Surrogate-model predictions for real and hypothetical materials (not calculations):

formula; symmetry; theory; hole effective mass m_h* [mₑ]
Ba₂IrO₄; No. 14; ML-r²SCAN+U; 17.0